Estimated by a model fitted to DFT

Task: estimate the estimated HSE06 result for Mg on Hf's site next to interstitial Be in baddeleyite-type HfO2 (remark: shallow levels aren't counted).
Answer: ε(+2/0) referenced to the valence band edge 0.67 eV